crystal  symmetry  functional  highest piezoelectric harvester figure of merit [GPa]
Mn4ZnHg5Se4S6  I-4m2  ML-r²SCAN+rVV10 and r²SCAN  1.06
ordered CaTe0.5Se2.5  Cm  ML-r²SCAN+rVV10 and r²SCAN  1.22